Surrogate-model predictions

formula & symmetry & system & method & association energy (positive if bound) for neutral pair from neutral constituents [eV] \\
\hline
diamond-cubic Ge & Fd-3m, no. 227 & substitutional C dopant neighboring vanadium at an interstitial site & ML-HSE & 0.43 \\